Estimated by a model fitted to DFT

[ML-r2SCAN+rVV10] Pm-3n V3Si(110) on Fd-3m LuRh2(111): work of separation = 5.1 J/m²
[ML-r2SCAN+rVV10] Co2MnSi (111) covered by Ta2Se (001): work of separation = 1.7 J/m²
[ML-r2SCAN+rVV10] K2PdCl6 (111) covered by Co2AlSi2 (0001) (remark: this method failed a lab check: work of separation): work of separation = 0.9 J/m²
[ML-r2SCAN+rVV10] Ni3P (100) covered by VB (010): work of separation = 5 J/m²